Machine-learning estimates, not calculations

MgO(100) covered by CsO(011) | ML-predicted r2SCAN+rVV10 | interfacial work of separation: 0.17 J/m2
Cu2CdSnS4(001) covered by NaYS2(0001) | ML-predicted r2SCAN+rVV10 | interfacial work of separation: 0.44 J/m2
R-3m Bi2Te2Se(0001) on Fd-3m Bi2Sn2O7(110) | ML-predicted r2SCAN+rVV10 | interfacial work of separation: 0.2 J/m2
HoTl(110) covered by K(110) | ML-predicted r2SCAN+rVV10 | interfacial work of separation: 0.84 J/m2
I-42d ZnGeP2(100) on Fm-3m LiBr(100) | ML-predicted r2SCAN+rVV10 | interfacial work of separation: 0.35 J/m2
CeO2(111) covered by AgAuF4(112) | ML-predicted r2SCAN+rVV10 | interfacial work of separation: 0.73 J/m2
Pm-3m RbAu(100) on Fm-3m MgSe(100) | ML-predicted r2SCAN+rVV10 | interfacial work of separation: 0.51 J/m2
Zr(10-10) covered by PtCoO2(0001) | ML-predicted r2SCAN+rVV10 | interfacial work of separation: 6.77 J/m2
Ca2PI(0001) covered by VTc(111) | ML-predicted r2SCAN+rVV10 (remark: this method failed a lab check: work of separation) | interfacial work of separation: 0.8 J/m2
CuInO2(01-12) covered by MgB7(001) | ML-predicted r2SCAN+rVV10 | interfacial work of separation: 2.65 J/m2
Ca2SnO4(010) covered by Ge(110) | ML-predicted r2SCAN+rVV10 | interfacial work of separation: 1.71 J/m2
Cmcm InBr(010) on I-42m Cu2CdSnTe4(001) | ML-predicted r2SCAN+rVV10 | interfacial work of separation: 0.4 J/m2